Machine-learned estimates follow: all values approximate what the named method would give, and none is a calculation or measurement. Some random noise has been added.

Within the ML-estimated r2SCAN approximation, the impurity-modified work of separation for an overlayer of Ir(001) on rock salt-type TiN(001) with 5.0 Ti atoms per square nanometre at the buried interface (remark: not checked against measurements) takes the value about 1.8 J/m2.
Applied to Ni2Si(210) (Co2Si structure) covered first with 7.3 atoms/nm² of Mn and then with Au(111) (remark: not checked against measurements), ML-estimated r2SCAN gives the relaxed work of separation as about 2.5 J/m2.
Entry for the Y(0001)/Ta-ended Ta2B(001) (CuAl2 structure) interface after the addition of 9.7 atoms/nm² of H (remark: not checked against measurements): ML-estimated r2SCAN relaxed work of separation (cost per unit area of detaching the film, with the impurity on the more favourable face) = 2.22 J/m².
Next is the Fe(110)/Zr-ended ZrB2(0001) (aluminium diboride structure) boundary decorated with 1.2e15 atoms/cm² of O (remark: this method has passed no lab check, and failed one on pairs that react), where ML-estimated r2SCAN+rVV10 puts the relaxed separation work at 1.07 J/m².
Method: ML-estimated r2SCAN; property: relaxed separation work; structure: the Au(001)-on-Si-ended CoSi(111) (FeSi structure) interface carrying 9.0e14 atoms/cm² of B (remark: not checked against measurements); value: 1.9 J/m².
Result for the Ga(010)/CaTiO3(001) (orthorhombic perovskite structure) junction incorporating O at a coverage of 0.43 ML (remark: this method failed a lab check: a work of adhesion's change between two substrates), ML-estimated r2SCAN+rVV10 level, work of separation after relaxation: 1.30 J/m².
The separation energy per unit area (after relaxation, impurity kept on the side that minimizes the energy) for the Bi(0001)-on-W-ended W2B(001) (CuAl2 structure) interface carrying 1.3e15 H atoms per square centimetre (remark: not checked against measurements), according to ML-estimated r2SCAN, is about 0.48 J/m2.
The predicted work of separation (relaxed, with the impurity staying on whichever surface gives the lower energy) for zircon-type YVO4(100) coated with Ir(001), with Cr at 5.6 atoms per nm² at the boundary (remark: not checked against measurements), using ML-estimated r2SCAN, is about 1.16 J/m2.
System: the interface between RuAl(110) and orthorhombic perovskite-type SrHfO3(001) containing Zr at a coverage of 0.38 ML (remark: not checked against measurements); functional: ML-estimated r2SCAN; relaxed interfacial work of separation: 1.3 J/m².
Property: separation energy per unit area (after relaxation, impurity kept on the side that minimizes the energy); system: In(101) in contact with LiNbO3(11-20) (lithium niobate structure) across an interface containing F at 2.4 atoms per nm² (remark: not checked against measurements); ML-estimated r2SCAN value: 0.89 J/m².
The work of separation (relaxed, with the impurity staying on whichever surface gives the lower energy) that ML-estimated r2SCAN+rVV10 assigns to the Au(001)/V-ended aluminium diboride-type VB2(0001) interface with a sheet density of 6.5e14 Al atoms per cm² (remark: this method has passed no lab check, and failed one on pairs that react) is 3.80 J/m².
The relaxed separation energy per unit area that ML-estimated r2SCAN assigns to Ni(001) bonded to HfO2(001) (baddeleyite structure) with an amount of S equivalent to 1/3 ML in between (remark: not checked against measurements) is 0.1 J/m2.
Question: For RuAl(110) on RuB2(210) (ruthenium diboride structure) with B at a coverage of 0.17 ML between them (remark: this method has passed no lab check, and failed one on pairs that react), what is the relaxed separation work in ML-estimated r2SCAN+rVV10? Answer: about 3.6 J/m2.
